Surrogate-model predictions for real and hypothetical materials

We ran ML-DFT (r2SCAN) on Hf3Nb on amorphous Al2O3 (remark: a learned potential made the glass; this method failed a lab check) and found that its Φm,eff is 3.68 eV. When neutral V_Se in BeTbCsSe₃ (space group #63) (Se-rich) is calculated with ML-r2SCAN+rVV10, the E_form is 4.41 eV. We ran ML-r2SCAN with HSE06 band edges on MoAl₅/diamond(100) (remark: this method failed a lab check) and found that its Ec − EF at the interface is 4.46 eV. When the AlSb/In₀.₁₈₇₅Ga₀.₈₁₂₅As₀.₀₆₂₅Sb₀.₉₃₇₅ heterojunction, strained to GaSb (001) is calculated with ML-HSE06+SOC (remark: this method failed a lab check), the valence band lineup (AlSb measured from In₀.₁₈₇₅Ga₀.₈₁₂₅As₀.₀₆₂₅Sb₀.₉₃₇₅) is -0.47 eV. When the ZnₓCd₁₋ₓTe (x = 0.0625)/Hg₀.₁₈₇₅Cd₀.₈₁₂₅Se₀.₁₈₇₅Te₀.₈₁₂₅ heterojunction, strained to CdTe (110) is calculated with ML-HSE06+SOC (remark: this method failed a lab check), the valence band lineup (Zn₀.₀₆₂₅Cd₀.₉₃₇₅Te measured from Hg₀.₁₈₇₅Cd₀.₈₁₂₅Se₀.₁₈₇₅Te₀.₈₁₂₅) is -0.04 eV. When ML WSi₂N₄ supported on NbN(100) is calculated with ML-r2SCAN+rVV10 with HSE06 band edges (remark: this method failed a lab check), the Ec − EF at the interface is 0.07 eV. We ran ML-r2SCAN+rVV10 on amorphous Ga₀.₄₄Sc₀.₃₁In₀.₂₅O₁.₅ (remark: a learned potential made the glass) and found that its formation energy per atom (E_form) is -2.49 eV per atom. When AlCuLi (space group #194) is calculated with ML-r2SCAN, from the Fermi surface, the mean plasma energy ħω_p is 7.17 eV. When the ZnTe/MgS₀.₃₁₂₅Se₀.₁₈₇₅Te₀.₅ heterojunction, strained to ZnTe (001) is calculated with ML-HSE06+SOC (remark: this method failed a lab check), the conduction band lineup (MgS₀.₃₁₂₅Se₀.₁₈₇₅Te₀.₅ measured from ZnTe) is -0.08 eV. When the interface between Al₃Ru and amorphous HfO₂ is calculated with ML-DFT (r2SCAN) (remark: a learned potential made the glass; this method failed a lab check), the Φm,eff is 3.47 eV. When PtSc₂As (012) (space group #11) is calculated with ML-r2SCAN+rVV10, the work function Φ is 3.92 eV. We ran ML-DFT (r2SCAN) on NbLa on amorphous ZrO2 (remark: a learned potential made the glass) and found that its work per unit area to separate the interface without relaxation is 3.41 J/m². We ran ML-DFT (r2SCAN) on LaB₆/Si(100), with interfacial Ba and found that its γ_int is 1.32 J/m². We ran ML-HSE06+D3 on Sn₅Na₂Te₃S₃ (space group #1) and found that its estimated band gap Eg is 0.93 eV. When Sn3WO8 (space group C2/m) is calculated with ML-DFT (r2SCAN), the ε∞ is 5.50. When the (110) surface of Y6O5F8 (space group C222) (from the bulk band edges) is calculated with ML-hybrid DFT (HSE06), the ionization potential is 6.83 eV. When a neutral Ba vacancy in Cs2Ba2SrO4 (space group P3m1) (Ba-rich) is calculated with ML-DFT (r2SCAN), the E_form is 5.82 eV. We ran ML-hybrid DFT (HSE06) on C_As in CoAs₃ (space group #204) (remark: further charges may be stable) and found that its transition level ε(-/0) measured from the VBM is 0.02 eV. When Ta₂Zr₉GeO₈ (space group #44) is calculated with ML-DFT (r2SCAN), the ΔEf is -2.36 eV per atom. We ran ML-DFT (r2SCAN) on the (-112) surface of Sr9La6Ti9Zn3WO42 (space group P1) and found that its surface energy is 1.22 J/m². We ran ML-hybrid DFT (HSE06) on Gd₂CuS₂O₁₄Te₂ (001) (space group #2) (from the bulk band edges) and found that its ionization potential is 8.21 eV. We ran ML-hybrid DFT (HSE06) on B26H28Cl2N4O2PbS2 (space group C2) and found that its estimated band gap Eg is 4.11 eV. We ran ML-hybrid DFT (HSE06) on V₃₂O₁₅N₃₂ (space group #1) and found that its estimated band gap Eg is 0.41 eV. When KF (100) (space group #38) is calculated with ML-DFT (r2SCAN), the ionization potential is 6.18 eV.